formula & symmetry & method & result \\
\hline
rhombohedral Sr$_3$CaIrO$_6$ & R$\bar{3}$c, #167 & ML-PBEsol+U & electronic dielectric constant 5.7 \\
orthorhombic BaSrGeO$_4$ & P2$_1$2$_1$2$_1$, #19 & ML-DFT (r2SCAN) & electronic dielectric constant 3.4 \\
monoclinic Sr$_2$MgGe$_2$O$_6$ & P2$_1$/m, #11 & ML-hybrid DFT (HSE06) & electronic dielectric constant 3.4 \\
monoclinic SrAgSbS$_3$ & P2$_1$/m, #11 & ML-DFT (r2SCAN) & electronic dielectric permittivity ε$_{el}$ (r2SCAN meta-GGA) 8 \\
trigonal CsBiSnBr$_6$ & P312, #149 & ML-DFT (r2SCAN) & electronic dielectric permittivity ε$_{el}$ (r2SCAN meta-GGA) 3.7 \\
monoclinic CsRbGa$_2$TaO$_5$(AsO$_4$) & P2$_1$, #4 & ML-DFT (r2SCAN) & electronic dielectric constant 2.9 \\
triclinic C$_{12}$H$_{21}$NO$_2$ & P$\bar{1}$, #2 & ML-DFT (r2SCAN) & electronic dielectric constant 2.5 \\
monoclinic Be$_2$Ge$_2$As$_3$P & C2, #5 & ML-DFT (r2SCAN) & electronic dielectric constant 11 \\